Task: estimate the ML-HSE06 on a learned potential's paths result for cerium vacancy diffusion in orthorhombic CeBS3 (cerium(III) thioborate) [No. 33] (ion charge: 3, path: the easiest).
Answer: migration barrier 1.70 eV

Task: estimate the ML-r2SCAN, quasi-harmonic to first order result for hexagonal N13Nb12 [No. 176].
Answer: mean linear thermal expansion at 300 K by r2SCAN 5.5 10⁻⁶/K

Q: What does ML-r2SCAN meta-GGA give for the rhombohedral MgNa4P2(10-11) surface [No. 166]?
A: The ionization potential is 2.89 eV.

Q: What does ML-r2SCAN+rVV10 with HSE06 band edges give for Pbcn bismuth vanadate (010) on P3_121 beryllium fluoride (10-11)?
A: The valence offset (film less substrate) is 3.19 eV.

Q: What does an ML model of a dielectric-dependent hybrid + SOC give for the interface of Sr0.5Pb0.5Zr0.5Hf0.5O3 with potassium tantalate grown on AgNbO3(001) (remark: this method failed a lab check)?
A: The electron barrier from the first layer into the second is -1.38 eV.

Task: estimate the ML-r2SCAN+rVV10 result for the (001) surface of CsIn2GeO [Pnma].
Answer: surface energy 0.37 J/m2

Task: estimate the ML-r2SCAN+rVV10 result for amorphous In94Sn4Ga2 oxide (remark: a learned potential made the glass).
Answer: density 6.86 g/cm³

Q: What does an ML model of the study of adsorption in HSE06 (starting from r2SCAN's structures) give for the monoclinic MoNb2O7(10-2) surface [No. 14]?
A: The adsorption energy of O by HSE06 is 0.28 eV.

Q: What does ML-r2SCAN+rVV10 give for yttrium(0001)/tetragonal zirconia-structured zirconia(001) (remark: this method failed a lab check)?
A: The work of separation is 2.38 J/m².

Q: What does ML-DFT (PBEsol) give for Rh2ZnGa [Fm-3m]?
A: The estimated band gap is 0.00 eV.

Q: What does ML-r2SCAN meta-GGA give for the orthorhombic Fe4Li2Ni8Sb3Sc3(120) surface [No. 49]?
A: The work function is 3.86 eV.

Task: estimate the ML-r2SCAN meta-GGA result for amorphous (Al2O3)0.611(P2O5)0.241(HfO2)0.148 (remark: a learned potential made the glass).
Answer: static dielectric constant 7.20